{"compound": "Pt6Rh5Au", "space_group": "I4mm", "method": "ML-r2SCAN meta-GGA", "product of resistivity and electron mean free path along the least favourable axis [×10⁻¹⁶ Ω m²]": 8.4}
{"compound": "Ba2LaZn12Ga5Ir4", "space_group": "Cm", "method": "ML-r2SCAN meta-GGA", "product of resistivity and electron mean free path along the least favourable axis [×10⁻¹⁶ Ω m²]": 46.7}
{"compound": "WV2Sn", "space_group": "Ama2", "method": "ML-r2SCAN meta-GGA", "product of resistivity and electron mean free path along the least favourable axis [×10⁻¹⁶ Ω m²]": 34.8}
{"compound": "Hf2TiAl3", "space_group": "P6_3/mmc", "method": "ML-r2SCAN meta-GGA", "product of resistivity and electron mean free path along the least favourable axis [×10⁻¹⁶ Ω m²]": 27.3}
{"compound": "LaNiIrO2", "space_group": "I4/mmm", "method": "ML-r2SCAN meta-GGA", "product of resistivity and electron mean free path along the least favourable axis [×10⁻¹⁶ Ω m²]": 147}
{"compound": "LaMg3Pd2", "space_group": "P6/mmm", "method": "ML-r2SCAN meta-GGA", "product of resistivity and electron mean free path along the least favourable axis [×10⁻¹⁶ Ω m²]": 20.5}
{"compound": "Y3MgAl5Zn5", "space_group": "P4/mmm", "method": "ML-r2SCAN meta-GGA", "product of resistivity and electron mean free path along the least favourable axis [×10⁻¹⁶ Ω m²]": 26.7}
{"compound": "La3Sc", "space_group": "Pmma", "method": "ML-r2SCAN meta-GGA", "product of resistivity and electron mean free path along the least favourable axis [×10⁻¹⁶ Ω m²]": 22.6}
{"compound": "V2RhGe", "space_group": "P4/mmm", "method": "ML-r2SCAN meta-GGA", "product of resistivity and electron mean free path along the least favourable axis [×10⁻¹⁶ Ω m²]": 16.9}
{"compound": "CaY2Ni6", "space_group": "P6/mmm", "method": "ML-r2SCAN meta-GGA", "product of resistivity and electron mean free path along the least favourable axis [×10⁻¹⁶ Ω m²]": 31.5}
{"compound": "Ca3Ga16Ag17", "space_group": "C2/m", "method": "ML-r2SCAN meta-GGA", "product of resistivity and electron mean free path along the least favourable axis [×10⁻¹⁶ Ω m²]": 24.7}
{"compound": "Zr2Co3Zn", "space_group": "R-3m", "method": "ML-r2SCAN meta-GGA", "product of resistivity and electron mean free path along the least favourable axis [×10⁻¹⁶ Ω m²]": 14.4}
{"compound": "La2Y3InGa11Pd7", "space_group": "P-4m2", "method": "ML-r2SCAN meta-GGA", "product of resistivity and electron mean free path along the least favourable axis [×10⁻¹⁶ Ω m²]": 54}
{"compound": "CaMg6Sn6", "space_group": "Immm", "method": "ML-r2SCAN meta-GGA", "product of resistivity and electron mean free path along the least favourable axis [×10⁻¹⁶ Ω m²]": 28.3}
{"compound": "CaCo2Ge2", "space_group": "I4/mmm", "method": "ML-r2SCAN meta-GGA", "product of resistivity and electron mean free path along the least favourable axis [×10⁻¹⁶ Ω m²]": 22.4}
{"compound": "Ta4Mn3BiSb3", "space_group": "P4mm", "method": "ML-r2SCAN meta-GGA", "product of resistivity and electron mean free path along the least favourable axis [×10⁻¹⁶ Ω m²]": 133}
{"compound": "CaGdTl2", "space_group": "P4mm", "method": "ML-r2SCAN meta-GGA", "product of resistivity and electron mean free path along the least favourable axis [×10⁻¹⁶ Ω m²]": 29.7}
{"compound": "Te5Zn", "space_group": "C2/m", "method": "ML-r2SCAN meta-GGA", "product of resistivity and electron mean free path along the least favourable axis [×10⁻¹⁶ Ω m²]": 28.6}
{"compound": "Sr9Zn2Sb2IrAu4", "space_group": "P-3m1", "method": "ML-r2SCAN meta-GGA", "product of resistivity and electron mean free path along the least favourable axis [×10⁻¹⁶ Ω m²]": 70}
{"compound": "Ti2Ag3GeAl2", "space_group": "P3m1", "method": "ML-r2SCAN meta-GGA", "product of resistivity and electron mean free path along the least favourable axis [×10⁻¹⁶ Ω m²]": 37.3}
{"compound": "Cd2Ni3In2", "space_group": "R3m", "method": "ML-r2SCAN meta-GGA", "product of resistivity and electron mean free path along the least favourable axis [×10⁻¹⁶ Ω m²]": 16.1}
{"compound": "Y3Zn2Ni2Pt2", "space_group": "I4mm", "method": "ML-r2SCAN meta-GGA", "product of resistivity and electron mean free path along the least favourable axis [×10⁻¹⁶ Ω m²]": 24.5}
{"compound": "SrBa3Sb3", "space_group": "R-3", "method": "ML-r2SCAN+rVV10", "product of resistivity and electron mean free path along the least favourable axis [×10⁻¹⁶ Ω m²]": 57}
{"compound": "AgTe2", "space_group": "Pm", "method": "ML-r2SCAN+rVV10", "product of resistivity and electron mean free path along the least favourable axis [×10⁻¹⁶ Ω m²]": 28.9}
{"compound": "Sc5Zn4Al", "space_group": "P4/mmm", "method": "ML-r2SCAN meta-GGA", "product of resistivity and electron mean free path along the least favourable axis [×10⁻¹⁶ Ω m²]": 17.7}
{"compound": "La2FeO", "space_group": "P21/m", "method": "ML-r2SCAN meta-GGA", "product of resistivity and electron mean free path along the least favourable axis [×10⁻¹⁶ Ω m²]": 76}
{"compound": "Li6Hf28Ga35Au", "space_group": "P3", "method": "ML-r2SCAN meta-GGA", "product of resistivity and electron mean free path along the least favourable axis [×10⁻¹⁶ Ω m²]": 69}
{"compound": "NiPtMnGa", "space_group": "Pmmm", "method": "ML-r2SCAN meta-GGA", "product of resistivity and electron mean free path along the least favourable axis [×10⁻¹⁶ Ω m²]": 17.9}
{"compound": "SrAg2InGa", "space_group": "Imm2", "method": "ML-r2SCAN meta-GGA", "product of resistivity and electron mean free path along the least favourable axis [×10⁻¹⁶ Ω m²]": 17.7}
{"compound": "Ca3Y7Cd16Si4Ge8", "space_group": "Pmmm", "method": "ML-r2SCAN meta-GGA", "product of resistivity and electron mean free path along the least favourable axis [×10⁻¹⁶ Ω m²]": 113}
{"compound": "Hf14AlRu", "space_group": "Cmmm", "method": "ML-r2SCAN meta-GGA", "product of resistivity and electron mean free path along the least favourable axis [×10⁻¹⁶ Ω m²]": 26.3}
{"compound": "Y2Cr4InZn3", "space_group": "P-4m2", "method": "ML-r2SCAN meta-GGA", "product of resistivity and electron mean free path along the least favourable axis [×10⁻¹⁶ Ω m²]": 57}